Output of a DFT surrogate (not calculations)

Calculations on the (010) surface of C18H28CoF6O6 [P-1] with ML-r2SCAN+rVV10 yield a surface energy per unit area of 0.14 J/m^2.
With ML-HSE06, we obtain for a chlorine substitutional on oxygen in triclinic Ca4 O19 P6 [P-1] (remark: further charges may be stable) a (1+/0) level relative to the valence band maximum of 4.54 eV.
With ML-HSE06, we obtain for monoclinic Ag2 Cd1 Se2 Si1 Te2 [C2] a predicted band-gap energy of 1.35 eV.
With ML-r2SCAN, we obtain for a (211)-oriented surface of orthorhombic strontium plumbate (SrPbO3) [Imma] a VBM depth below vacuum of 6.22 eV.
Calculations on amorphous Sr19.9Al14Zr4.2Hf4.2O57.7 with ML-r2SCAN (remark: a learned potential made the glass) yield a static relative permittivity of 12.7.
Calculations on triclinic Gd4 O23 Y12 [P1] with ML-r2SCAN yield a r2SCAN high-frequency relative permittivity of 4.39.
Calculations on tetragonal F8 Sc2 Sr1 [I-42m] with ML-r2SCAN yield a hole mass of 8.3 m₀.
Calculations on a fluorine substitutional on sulfur in monoclinic Cd1 Cu2 Ge1 S1 Te3 [Cm] (in the growth that favours it most) with ML-r2SCAN+rVV10 with HSE06 band edges (remark: further charges may be stable) yield a defect formation energy E^f for a mid-gap Fermi level of 1.52 eV.
Calculations on cubic La2 Rh3 Ti2 (100) [I2_13] with ML-RPBE yield an energy of hydrogen adsorption with the revised Perdew–Burke–Ernzerhof (RPBE) functional of -0.66 eV.
With ML-RPBE, we obtain for the (131) surface of Hf6Si6Mo11C11 [Cmmm] an energy of oxygen adsorption with the revised Perdew–Burke–Ernzerhof (RPBE) functional of -1.33 eV.
Calculations on monoclinic C5 Co1 Mg1 Sc10 [P2_1/c] with ML-HSE06 yield a predicted band-gap energy of 0.00 eV.
Calculations on a neutral hafnium-site vacancy in orthorhombic hafnium diantimonide (HfSb2) [Fddd] (Hf-rich) with ML-r2SCAN yield an E_f of 2.62 eV.
Calculations on Ni(111) on SrF2(110) (fluorite structure) with ML-r2SCAN+rVV10 (remark: this method failed a lab check) yield a work of separation (WoS) of 0.54 J/m^2.
With ML-r2SCAN+rVV10, we obtain for a film of La(111) on V-terminated V2AlC(0001) (remark: this method failed a lab check) a work of separation (WoS) of 3.00 J/m^2.
Calculations on the Ga0.8125In0.1875As/Sn0.03125Ge0.96875 interface on a (001) Ge substrate with ML-HSE06 + SOC (remark: this method failed a lab check) yield a barrier height for electrons going from In0.1875Ga0.8125As to Ge0.96875Sn0.03125 of 0.14 eV.
Calculations on cubic Al7 Co9 (111) [Pm-3m] with ML-r2SCAN yield a work function of 4.54 eV.
With ML-r2SCAN, we obtain for triclinic S2 Sc2 Se3 Te2 Y2 [P-1] a r2SCAN high-frequency relative permittivity of 8.9.
With ML-HSE06, we obtain for triclinic K2 O25 Ti12 [P1] (remark: without LO-TO splitting) a maximum zone-center phonon frequency (no LO-TO splitting) of 959 cm-1.
With ML-r2SCAN+U, we obtain for triclinic O6 Sr1 W2 [P-1] an average electron effective mass of 4.0 m₀.
Calculations on hexagonal Ga15 In4 K3 Rh8 [P6_3/mmc] with ML-r2SCAN+rVV10 yield a bulk elastic modulus of 60 GPa.
With ML-r2SCAN+rVV10 with HSE06 band edges, we obtain for the Rh(110)–single-layer WSSe (Se side down) interface (remark: this method failed a lab check) an n-type barrier height of 1.08 eV.
With ML-r2SCAN+U, with HSE06's ε∞, we obtain for triclinic Li2 Ni2 O12 S3 [P-1] a low-frequency dielectric constant of 6.50.
With ML-r2SCAN0, we obtain for cubic Ga4 S4 Sn1 [Pa-3] a low-frequency dielectric constant of 10.3.
Calculations on orthorhombic Ba1 Ca1 S2 (101) [Pmmn] (from the bulk band edges) with ML-HSE06 yield a VBM depth below vacuum of 4.98 eV.